Q: What does ML-r²SCAN+rVV10 give for the LiAlAs2S6 homobilayer (remark: this method failed a lab check)?
A: The work of separation is 0.243 J/m².

Task: estimate the ML-r²SCAN+rVV10 result for the MgPTe3 homobilayer (remark: this method failed a lab check).
Answer: work of separation 0.247 J/m²

Task: estimate the ML-r²SCAN+rVV10 result for the Sr2CuO2Cl2 homobilayer (remark: this method failed a lab check).
Answer: work of separation 0.332 J/m²

Task: estimate the ML-r²SCAN+rVV10 result for two-layer LaCl3 (bulk space group 12) (remark: this method failed a lab check).
Answer: work of separation 0.312 J/m²

Task: estimate the ML-r²SCAN+rVV10 result for the TaNi2Te2 homobilayer (remark: this method failed a lab check).
Answer: work of separation 0.371 J/m²

Q: What does ML-r²SCAN+rVV10 give for bilayer Hf2GeS2 (remark: this method failed a lab check)?
A: The work of separation is 0.364 J/m².

Q: What does ML-r²SCAN+rVV10 give for the YBr2 homobilayer (remark: this method failed a lab check)?
A: The work of separation is 0.195 J/m².

Q: What does ML-r²SCAN+rVV10 give for bilayer Na2MgSe2O6(H2O)2 (remark: this method failed a lab check)?
A: The work of separation is 0.363 J/m².

Task: estimate the ML-r²SCAN+rVV10 result for bilayer Nb2PdTe6 (remark: this method failed a lab check).
Answer: work of separation 0.360 J/m²

Q: What does ML-r²SCAN+rVV10 give for bilayer Nb3SiS6 (remark: this method failed a lab check)?
A: The work of separation is 0.365 J/m².

Q: What does ML-r²SCAN+rVV10 give for the TiSiTe homobilayer (remark: this method failed a lab check)?
A: The work of separation is 0.459 J/m².

Q: What does ML-r²SCAN+rVV10 give for bilayer CoNiTe4 (remark: this method failed a lab check)?
A: The work of separation is 0.713 J/m².

Q: What does ML-r²SCAN+rVV10 give for the Y2BiS2 homobilayer (remark: this method failed a lab check)?
A: The work of separation is 0.341 J/m².

Task: estimate the ML-r²SCAN+rVV10 result for the SrI2(H2O)2 homobilayer (remark: this method failed a lab check).
Answer: work of separation 0.408 J/m²

Task: estimate the ML-r²SCAN+rVV10 result for the Fe3S4 homobilayer (remark: this method failed a lab check).
Answer: work of separation 0.381 J/m²

Task: estimate the ML-r²SCAN+rVV10 result for bilayer HgCuSbBr (remark: this method failed a lab check).
Answer: work of separation 0.337 J/m²

Task: estimate the ML-r²SCAN+rVV10 result for the ZnAs2O4 homobilayer (remark: this method failed a lab check).
Answer: work of separation 0.353 J/m²

Q: What does ML-r²SCAN+rVV10 give for bilayer Na2TeO3 (remark: this method failed a lab check)?
A: The work of separation is 0.327 J/m².

Task: estimate the ML-r²SCAN+rVV10 result for bilayer TiPS4 (remark: this method failed a lab check).
Answer: work of separation 0.253 J/m²

Task: estimate the ML-r²SCAN+rVV10 result for bilayer NiPdTe4 (remark: this method failed a lab check).
Answer: work of separation 0.617 J/m²

Q: What does ML-r²SCAN+rVV10 give for bilayer YPS4 (remark: this method failed a lab check)?
A: The work of separation is 0.217 J/m².

Q: What does ML-r²SCAN+rVV10 give for two-layer Ce2GeI2 (bulk space group 166) (remark: this method failed a lab check)?
A: The work of separation is 0.215 J/m².

Task: estimate the ML-r²SCAN+rVV10 result for the Pt2PTe2 homobilayer (remark: this method failed a lab check).
Answer: work of separation 0.402 J/m²

Task: estimate the ML-r²SCAN+rVV10 result for the Ta3SeI7 homobilayer (remark: this method failed a lab check).
Answer: work of separation 0.264 J/m²